Surrogate-model predictions

## alpha-quartz silica, germanium–nitrogen complex (Ge_Si–Nᵢ)
ML-estimated HSE06 results
remark: shallow levels aren't counted
transition level above valence band (0/-1): 3.74 eV

## monoclinic HfO2 in P21/c, Lu on Hf's site next to interstitial Mn
ML-HSE06 results
remark: shallow levels aren't counted
transition level above valence band (+4/+3): 0.89 eV